Estimated by a model fitted to DFT

According to estimated r2SCAN+rVV10, the Cs₂P₃(001)/Li₂ZrF₆(101̄0) interface has a separation work of 0.18 J m⁻².
At the estimated r2SCAN+rVV10 level, the PtGe₂(101)/HgCdTe₂(100) [zincblende (110)] interface (remark: this method failed a lab check: work of separation) shows a separation work of 0.85 J m⁻².
According to estimated r2SCAN+rVV10, the FePd(101)/Ni(100) interface has a separation work of 3.5 J m⁻².
According to estimated r2SCAN+rVV10, the Sn(100)/TaP(101) interface has a separation work of 2 J m⁻².
According to estimated r2SCAN+rVV10, the ErAs(100)/V₈N(100) interface has a separation work of 2.95 J m⁻².
At the estimated r2SCAN+rVV10 level, the NbB₂(101̄1)/ZrSi(111) interface shows a separation work of 2.9 J m⁻².
At the estimated r2SCAN+rVV10 level, the Pt₂B(101̄0)/Mg₄Ta₂O₉(0001) interface (remark: this method failed a lab check: work of separation) shows a separation work of 0.97 J m⁻².
At the estimated r2SCAN+rVV10 level, the SrMg(100)/NbAu₂(112̄0) interface shows a separation work of 2.77 J m⁻².
According to estimated r2SCAN+rVV10, the Mo₃B₂(201)/SmRh(110) interface has a separation work of 3.57 J m⁻².
At the estimated r2SCAN+rVV10 level, the Ta₂Ni(110)/Li₂O(111) interface (remark: this method failed a lab check: work of separation) shows a separation work of 1.61 J m⁻².
At the estimated r2SCAN+rVV10 level, La(001) on B-ended ReB2(0001) (rhenium diboride structure) (remark: this method has passed no lab check, and failed one on pairs that react) shows an ideal work of separation (W_sep) of 3.46 J m⁻².
According to estimated r2SCAN+rVV10, I4/mcm CuAl2(110) on P-3m1 PtSe2(0001) has a separation work of 0.83 J m⁻².
At the estimated r2SCAN+rVV10 level, the CaBr₂(110)/Cu₂HgGeS₄(110) interface shows a separation work of 0.36 J m⁻².
According to estimated r2SCAN+rVV10, the YAg(111)/HoHg(100) interface has a separation work of 2.46 J m⁻².
According to estimated r2SCAN+rVV10, the BaO(100)/GdScO₃(001) interface has a separation work of 0.95 J m⁻².
According to estimated r2SCAN+rVV10, the AgCd₂GaS₄(100)/monoclinic Ga₂O₃(100) interface has a separation work of 0.45 J m⁻².